| crystal | theory | remark | valence offset (film less substrate) [eV] |
|---|---|---|---|
| P42/mnm TiO2(110) on R-3m RbSmO2(10-14) | ML-r²SCAN+rVV10 with HSE06 band edges | 4f levels left out | -0.92 |